Machine-learning estimates, not calculations

P63/mmc Ti2AlN(0001) on P4/mbm RbAlF4(100)
functional: ML-r2SCAN+rVV10
remark: this method failed a lab check: work of separation
work of separation: 0.67 J/m²